ML estimates for possibly hypothetical materials

ML-DFT-r2SCAN gives the a-SiO2/a-HfO2 interface with Li–Tm oxide interlayer (cation ratio 50:50) (remark: a learned potential made the glass; this method failed a lab check; the HfO2 is largely crystalline) a gate threshold voltage shift of -0.64 V.
ML-DFT-r2SCAN gives the a-SiO2/a-HfO2 interface with Li–La oxide interlayer (cation ratio 75:25) (remark: a learned potential made the glass; this method failed a lab check; the HfO2 is largely crystalline) a gate threshold voltage shift of -0.84 V.
ML-DFT-r2SCAN gives amorphous SiO2/HfO2 with an oxide layer of 75% Li and 25% Nb (remark: a learned potential made the glass; this method failed a lab check; the HfO2 is largely crystalline) a gate threshold voltage shift of -0.80 V.
ML-DFT-r2SCAN predicts that the a-SiO2/a-HfO2 interface with W–V oxide interlayer (cation ratio 50:50) (remark: a learned potential made the glass; this method failed a lab check; the HfO2 is largely crystalline) has a gate threshold voltage shift of -0.22 V.
ML-DFT-r2SCAN predicts that the a-SiO2/a-HfO2 interface with Tl–Mo oxide interlayer (cation ratio 75:25) (remark: a learned potential made the glass; this method failed a lab check; the HfO2 is largely crystalline) has a gate threshold voltage shift of -1.00 V.
ML-DFT-r2SCAN predicts that the a-SiO2/a-HfO2 interface with Ta–Sr oxide interlayer (cation ratio 75:25) (remark: a learned potential made the glass; this method failed a lab check; the HfO2 is largely crystalline) has a gate threshold voltage shift of -0.44 V.
ML-DFT-r2SCAN gives the a-SiO2/a-HfO2 interface with C–La oxide interlayer (cation ratio 75:25) (remark: a learned potential made the glass; this method failed a lab check; the HfO2 is largely crystalline) a gate threshold voltage shift of -0.66 V.
ML-DFT-r2SCAN gives the a-SiO2/a-HfO2 interface with Ga–C oxide interlayer (cation ratio 75:25) (remark: a learned potential made the glass; this method failed a lab check; the HfO2 is largely crystalline) a gate threshold voltage shift of 0.05 V.
ML-DFT-r2SCAN predicts that the a-SiO2/a-HfO2 interface with Y–Gd oxide interlayer (cation ratio 75:25) (remark: a learned potential made the glass; this method failed a lab check; the HfO2 is largely crystalline) has a gate threshold voltage shift of -0.41 V.
ML-DFT-r2SCAN predicts that the a-SiO2/a-HfO2 interface with Nb–Sn oxide interlayer (cation ratio 50:50) (remark: a learned potential made the glass; this method failed a lab check; the HfO2 is largely crystalline) has a gate threshold voltage shift of -0.16 V.
ML-DFT-r2SCAN gives the a-SiO2/a-HfO2 interface with Ce–Ca oxide interlayer (cation ratio 75:25) (remark: a learned potential made the glass; this method failed a lab check; the HfO2 is largely crystalline) a gate threshold voltage shift of -0.55 V.
ML-DFT-r2SCAN predicts that the a-SiO2/a-HfO2 interface with Cs–W oxide interlayer (cation ratio 50:50) (remark: a learned potential made the glass; this method failed a lab check; the HfO2 is largely crystalline) has a gate threshold voltage shift of -1.23 V.
ML-DFT-r2SCAN gives amorphous SiO2/HfO2 with an oxide layer of 50% Pm and 50% Zr, at 3.6×10¹⁴ cations/cm² (remark: a learned potential made the glass; this method failed a lab check; the HfO2 is largely crystalline) a gate threshold voltage shift of -0.33 V.
ML-DFT-r2SCAN gives the a-SiO2/a-HfO2 interface with Dy–Rb oxide interlayer (cation ratio 75:25) (remark: a learned potential made the glass; this method failed a lab check; the HfO2 is largely crystalline) a gate threshold voltage shift of -0.80 V.
ML-DFT-r2SCAN predicts that the a-SiO2/a-HfO2 interface with Li–Sc oxide interlayer (cation ratio 75:25) (remark: a learned potential made the glass; this method failed a lab check; the HfO2 is largely crystalline) has a gate threshold voltage shift of -0.72 V.
ML-DFT-r2SCAN gives the a-SiO2/a-HfO2 interface with Nb–Po oxide interlayer (cation ratio 75:25) (remark: a learned potential made the glass; this method failed a lab check; the HfO2 is largely crystalline) a gate threshold voltage shift of -0.65 V.